Formula & Space group & Functional & Result \\
\hline
Zr$_{48}$Si$_{15}$Ga & P1, No. 1 & ML-r2SCAN & formation energy -0.6 eV per atom \\
BaSI & Immm & ML-r2SCAN+rVV10 & average electron effective mass 0.8 m_e \\